Predictions of a model fitted to DFT for known or invented materials (not first-principles results)

Within ML-HSE06, Ra₂SiTe₄ [P2₁/m, no. 11] is found to have an optical permittivity ε_opt of 6.03.

K2CuPdF6 [I4/mmm] was studied in ML-HSE06, where its optical permittivity ε_opt equals 2.66.

Within ML-r2SCAN, Sn3Ge4Si [P-43m] is found to have an optical permittivity ε_opt of 17.2.

Within ML-r2SCAN, Ca₂CoH₅ [I4mm, no. 107] is found to have an optical permittivity ε_opt of 7.68.

CaMg2MoN4 [Pmn21] was studied in ML-r2SCAN, where its optical permittivity ε_opt equals 4.93.

Within ML-r2SCAN, O₅Ta₂ [Pmmn, no. 59] is found to have an optical permittivity ε_opt of 4.73.

Within ML-HSE06, IrLuO₃ [Pnma, no. 62] is found to have an optical permittivity ε_opt of 6.08.

H₃MnRb [P6₃/mmc, no. 194] was studied in ML-HSE06, where its optical permittivity ε_opt equals 3.71.

BeNiO₂ [I4̄2d, no. 122] was studied in ML-HSE06, where its optical permittivity ε_opt equals 3.92.

Within ML-r2SCAN, O₄₁P₂Sb₂₄ [P222, no. 16] is found to have an optical permittivity ε_opt of 5.01.

Within ML-r²SCAN and HSE06, CdClK₄O₁₅V₅ [P4, no. 75] is found to have an optical permittivity ε_opt of 3.28.

LiTe3Cl3 [P4/mmm] was studied in ML-HSEsol, where its optical permittivity ε_opt equals 8.5.

Mg₈O₃₃Ti₇V₅ [Pnnm, no. 58] was studied in ML-r²SCAN+U and HSE06, where its optical permittivity ε_opt equals 4.30.

Within ML-HSE06, Sr5Ca5Ni6O16 [R-3m] is found to have an optical permittivity ε_opt of 3.89.

Ba₂KO₅Pa [P2₁2₁2₁, no. 19] was studied in ML-r2SCAN, where its optical permittivity ε_opt equals 3.68.

La₈Pd₉Se₁₂ [C2/c, no. 15] was studied in ML-r2SCAN, where its ε_elec from r2SCAN equals 11.6.

Within ML-HSE06, Cu₂O₄S [C2/c, no. 15] is found to have an optical permittivity ε_opt of 3.00.

CaKO₆TaTi [R3, no. 146] was studied in ML-r2SCAN, where its ε_elec from r2SCAN equals 4.78.

Within ML-HSE06, AgF₅Ti [Immm, no. 71] is found to have an optical permittivity ε_opt of 2.51.

Within ML-HSE06, Ag₅Al₂F₁₂ [P1̄, no. 2] is found to have an optical permittivity ε_opt of 2.89.

BrCl₁₅GePb₇ [Fm3̄m, no. 225] was studied in ML-r2SCAN, where its ε_elec from r2SCAN equals 4.41.

Ba₂Br₃Mg₄N₃ [P3, no. 143] was studied in ML-HSE06, where its optical permittivity ε_opt equals 4.28.

Cl₂F₂K₂Zn [I4/mmm, no. 139] was studied in ML-HSE06, where its optical permittivity ε_opt equals 2.45.

CsK₂O₈ScV₂ [P1̄, no. 2] was studied in ML-r2SCAN, where its optical permittivity ε_opt equals 3.26.

Within ML-HSE06, BaMgO₂ [Cmcm, no. 63] is found to have an optical permittivity ε_opt of 3.37.

C₈H₂₀ClLiO₈ [C2/c, no. 15] was studied in ML-HSE06, where its optical permittivity ε_opt equals 2.28.

Within ML-HSE06, Ni4SnO6 [R-3c] is found to have an optical permittivity ε_opt of 4.48.

Bi₃InS₆ [P2₁/m, no. 11] was studied in ML-r2SCAN, where its ε_elec from r2SCAN equals 10.1.

NaSr3SnP3O13 [C2/m] was studied in ML-r2SCAN, where its ε_elec from r2SCAN equals 2.78.

ClFSr [P4/nmm, no. 129] was studied in ML-r²SCAN and r²SCAN+rVV10, where its optical permittivity ε_opt equals 2.76.

Within ML-HSE06, NaO₅PTe [P1̄, no. 2] is found to have an optical permittivity ε_opt of 3.12.

CaP₂ [P4₁2₁2, no. 92] was studied in ML-r2SCAN, where its ε_elec from r2SCAN equals 8.1.